{"compound": "LaGaRe4TeO16", "space_group": "P2_1/m", "method": "ML-r2SCAN meta-GGA", "remark": "without LO-TO splitting", "top optical phonon [cm-1]": 1017}
{"compound": "hexagonal BaAg5(0001)/Al2SnO5(011) [Cmcm]", "method": "ML-r2SCAN+rVV10", "remark": "this method failed a lab check", "work of separation [J/m²]": 1.15}
{"compound": "CaPb3 on H-terminated diamond(111)", "method": "ML-r2SCAN with HSE06 band edges", "remark": "this method failed a lab check", "electron barrier [eV]": 4.50}
{"compound": "BrCuAl2O4", "space_group": "P-6m2", "system": "V_{Cu}^{0}, copper-rich environment", "method": "ML-r2SCAN meta-GGA", "defect formation energy [eV]": 1.71}
{"compound": "AcScO2S", "space_group": "P4mm", "system": "Zr_{Sc}", "method": "ML-DD-RSH-CAM", "remark": "further charges may be stable", "transition level above valence band (0/-1) [eV]": 4.98}
{"compound": "B2 PrMg(100)/cubic CsBr(110)", "method": "ML-r2SCAN+rVV10", "remark": "this method failed a lab check", "work of separation [J/m²]": 0.40}
{"compound": "La2ScAl2AuO8", "space_group": "R-3", "method": "ML-r2SCAN meta-GGA", "hole mass [m_e]": 3.2}
{"compound": "hexagonal Mo2GaC(0001)/hexagonal NbB2(0001), coincidence cell 2", "method": "ML-r2SCAN+rVV10", "remark": "this method failed a lab check", "work of separation [J/m²]": 6.15}
{"compound": "melt-quenched amorphous Si–Sr–Al–Sc–O (17 at.% Si, 14.2 at.% Sr, 4.7 at.% Al, 3.6 at.% Sc and 60.6 at.% O)", "method": "ML-r2SCAN meta-GGA", "remark": "a learned potential made the glass", "formation energy [eV/atom]": -3.20}
{"compound": "Hf6CPa", "space_group": "P-31c", "method": "ML-r2SCAN meta-GGA", "plasma energy in r2SCAN [eV]": 2.08}
{"compound": "VWCr2", "space_group": "Fm-3m", "system": "(331) facet", "method": "ML-r2SCAN meta-GGA", "surface energy [J/m2]": 3.23}
{"compound": "C10H7NO2", "space_group": "P-1", "method": "ML-r2SCAN+rVV10", "hole mass [m_e]": 6.6}